Approximate values from a learned model for known or invented materials.

According to ML-DFT (r2SCAN), Al4 Au1 Pd1 Sr2 (space group Amm2, #38) has a plasma energy ħω_p of 4.3 eV.

At the ML-r²SCAN+rVV10 level, Ag1 S5 Se2 Ti2 Tl1 (space group Cmmm, #65) shows a plasma energy ħω_p of 1.2 eV.

At the ML-DFT (r2SCAN) level, BaLaAl16Fe4Co4 (space group Amm2) shows a plasma energy ħω_p of 2.0 eV.

According to ML-r²SCAN+rVV10, from the Fermi surface, Y2N (space group P-31m) has an average plasma frequency of 2.4 eV.

At the ML-DFT (r2SCAN) level, Sc4MgV2Zn (space group R-3m) shows a plasma energy ħω_p of 1.9 eV.

According to ML-DFT (r2SCAN), SmRhSi (space group P-62m) has a plasma energy ħω_p of 3.4 eV.

At the ML-r²SCAN+rVV10 level, Ga1 Se3 Sn1 (space group Cmc21, #36) shows a plasma energy ħω_p of 2.1 eV.

At the ML-DFT (r2SCAN) level, MgBiRh2O6 (space group R3) shows a plasma energy ħω_p of 1.1 eV.

According to ML-DFT (r2SCAN), Al1 Au1 Cu4 (space group Imma, #74) has a plasma energy ħω_p of 7.1 eV.

At the ML-r²SCAN+rVV10 level, Al1 Ba1 Ca1 O1 Sr1 (space group R3m, #160) shows a plasma energy ħω_p of 2.2 eV.

According to ML-DFT (r2SCAN), Sr3Zn3Ge2 (space group Cmcm) has a plasma energy ħω_p of 2.2 eV.

According to ML-DFT (r2SCAN), WFeC2 (space group Imm2) has a plasma energy ħω_p of 2.8 eV.

At the ML-DFT (r2SCAN) level, Co3 Zn1 Zr3 (space group Cmcm, #63) shows a plasma energy ħω_p of 2.7 eV.

According to ML-DFT (r2SCAN), Pt5Cu4Al (space group P4/mmm) has a plasma energy ħω_p of 6.2 eV.

According to ML-DFT (r2SCAN), calcium ruthenium trioxide (space group Cmmm, #65) has a plasma energy ħω_p of 2.2 eV.

According to ML-DFT (r2SCAN), SrPt6As2 (space group Pa-3) has a plasma energy ħω_p of 2.4 eV.